# Properties predicted by machine learning for real and hypothetical materials (not calculations)

GaSb0.25P0.75/AlAs heterostructure (substrate: GaAs(001)) by ML-HSE06+SOC (remark: this method failed a lab check) => band offset VBM(GaP0.75Sb0.25) − VBM(AlAs) 0.68 eV
InAs/In0.0625Ga0.9375As0.3125Sb0.6875 heterostructure (substrate: GaSb(001)) by ML-HSE06+SOC (remark: this method failed a lab check) => band offset VBM(InAs) − VBM(In0.0625Ga0.9375As0.3125Sb0.6875) -0.50 eV